Approximate values from a learned model (not calculations)

According to an ML model of a learned potential, amorphous Si21Ge6S73 has a density ρ of 1.79 g/cm^3.